* amorphous Zn₀.₆₄Sn₀.₁₄In₀.₁₂Ga₀.₁O₁.₂₅: ML-r2SCAN+rVV10 (remark: a learned potential made the glass) E-modulus 104 GPa
* BaAl₉Bi₂Sb₇Te in R3m: ML-optB86b-vdW formation enthalpy -0.2 eV per atom
* Fr4Cs2LiMn3Bi2Br18 in Pmmm: ML-r2SCAN+U+rVV10 (remark: without LO-TO splitting) highest Γ-point phonon frequency 243 1/cm
* ThTe2O6 in Pbcn: ML-HSE06 estimated bandgap energy 4.2 eV